Estimates, from a fitted model

# ML-estimated band gap [electronvolts]; ML-estimated melting point [kelvin]; ML-estimated high-frequency permittivity; ML-estimated volume per atom [Å³ per atom]; ML-estimated heat conductivity [W/m·K]
ordered Sn0.5Ge0.5S2: 3.07, 1000, 5.4, 25.4, 2.55
NaNbAg2Te4: 1.28, 860, 6.4, 34.2, 0.92
RbCa0.04Cd0.96Sb: 0.42, 984, 9.8, 34.4, 1.04
Cs0.8Rb3.2PbSe3: 2.13, 951, 4.01, 40.2, 0.480
Hg3(OI)2: 2.21, 735, 5.6, 25.2, 0.63
Mn0.9Ge0.1Te2: 0.71, 1093, 15.9, 27.7, 1.41
Mg2CdTe3: 2.67, 1264, 5.6, 33.1, 2.01
tetragonal Cd0.44Zn0.66SnCu1.85Se0.02S4.08 (space group I-4): 1.39, 1220, 7.4, 20.6, 2.91
Ga1.2In0.8Te3: 1.09, 981, 9.1, 32.6, 1.05
Cs3Mn5Cr4Ir3O20: 1.28, 1605, 4.83, 13.61, 2.88
Ca3Co2H0.01F1.99O4: 3.04, 1766, 3.46, 12.46, 3.19
Rb2Al6SiGe2O16: 6.20, 1718, 2.51, 13.86, 2.69
BaCeCuSe3: 1.71, 1517, 6.4, 27.0, 0.98
AlZn2BiS5: 2.25, 1236, 6.5, 21.7, 0.97
Mo1.98Nb0.02O3: 1.34, 1886, 7.2, 10.87, 11.8
Zn2Pb0.2Si0.8O4: 4.05, 1618, 3.09, 12.32, 4.08
Cs5SnP3: 1.14, 876, 6.2, 38.8, 0.62
LiIn(BrO3)4: 4.89, 618, 3.37, 15.01, 1.34
Ge0.06Ba0.94Se0.9S0.1: 2.80, 1817, 5.1, 34.4, 1.41
Tb2K3Br9: 4.67, 922, 3.03, 34.0, 0.62
Sn0.15Sr0.85SbF5: 5.29, 852, 2.42, 15.63, 0.75
K3GaSb0.2As1.8: 1.07, 966, 6.2, 32.2, 1.02
Li6Sn2Te7: 1.19, 879, 6.0, 30.0, 1.68
Mg2TaRhSe6: 0.75, 1398, 11.5, 21.1, 1.51
Ba2.55Ca0.45P6N8O6: 5.56, 1519, 3.57, 12.84, 4.24
Cu3Ir2O7: 0.57, 1430, 9.7, 10.83, 10.8
KYSi0.3Ge0.7O4: 5.59, 1742, 3.04, 14.61, 2.38
Ba5NbTa3S15: 1.55, 1564, 7.7, 24.5, 0.59
ZnH8Cl2O4: 6.25, 505, 2.44, 11.02, 1.45
hexagonal GaSe0.85S0.15 (space group P-6m2): 2.18, 1221, 7.3, 23.8, 9.7
Ca2O0.05N0.95Cl: 3.08, 1769, 3.98, 18.94, 4.23
K0.89Na0.11AsSe2: 1.90, 720, 5.9, 29.5, 0.80